Estimated by a model fitted to DFT

monoclinic HfO2 [P21/c], Ag replacing a Hf atom paired with substitutional Y on the Hf sublattice by estimated HSE06 (remark: shallow levels aren't counted) → +1/0 charge-state transition energy above the VBM 0.4 eV
α-Al2O3 [R-3c], complex of a single Na atom replacing Al and Fe at a site normally held by Al at nearest-neighbour separation by ML-estimated HSE06 (remark: shallow levels aren't counted) → energy of the +1/0 transition above the valence band top 0.71 eV
HfZrO4 [Pc], La on Zr's site next to P on Hf's site, an ordered alloy by ML-estimated HSE06 (remark: shallow levels aren't counted) → +1/0 level relative to the VBM 0.73 eV
beta-Ga2O3 [C2/m], Br_O-S_O complex by ML-estimated HSE06 (remark: shallow levels aren't counted) → +5/+3 charge-state transition energy above the VBM 0.93 eV
silicon, Ni interstitial immediately neighbouring the Co interstitial by ML-estimated HSE06 (remark: shallow levels aren't counted) → transition level for +1/0 relative to the VBM 1.02 eV
beta-Si3N4, Cd on Si's site next to interstitial Li by ML-HSE06 (remark: shallow levels aren't counted) → 0/-1 level relative to the VBM 0.99 eV
monoclinic ZrO2, Co_i-H_i pair by ML-estimated HSE06 (remark: shallow levels aren't counted) → transition level above valence band (-1/-2) 5.02 eV
wurtzite GaN, complex of silicon in place of one gallium atom and titanium at a gallium site by ML-predicted HSE06 (remark: shallow levels aren't counted) → +2/+1 charge-state transition energy above the VBM 2.35 eV
4H-SiC, complex of substitutional Al on the C sublattice and Ti on the Si site by estimated HSE06 (remark: shallow levels aren't counted) → transition level for +2/+1 relative to the VBM 0.33 eV